- RbMgAs (rubidium magnesium arsenide) (space group P6$_{3}$mc): ML-HSE06 hybrid DFT predicted electronic band gap E$_{g}$ with SOC included 1.4 eV
- Hf$_{2}$Cu$_{5}$Sn$_{3}$O$_{15}$ (hafnium copper tin oxide) (space group Cmmm), T/K = 300: ML-r2SCAN meta-GGA phononic thermal diffusivity 3.4 mm²/s
- CrCuIrO$_{6}$ (chromium copper iridium oxide) (space group P$\bar{3}$1c): ML-r2SCAN meta-GGA average phonon wavenumber 371 cm^-1
- P42/mnm IrO2(100) on P21/m HfSe3(001): ML-r²SCAN+rVV10 with HSE06 band edges (remark: this method failed a lab check) hole barrier height 0.4 eV